Predictions of a model fitted to DFT for possibly hypothetical materials (not first-principles results)

ML-r²SCAN+rVV10 run on (21-31) La6TeO12 surface in No. 148 finished: ionization energy = 5.47 eV
ML-r²SCAN+U run on Sr2NbVO6 in I41/amd finished: shear modulus = 102 GPa